Properties predicted by machine learning for known or invented materials:

V(110) on LaInO3(001) (orthorhombic perovskite structure) by ML-r²SCAN+rVV10 with HSE06 band edges → Φ_Bn 0.61 eV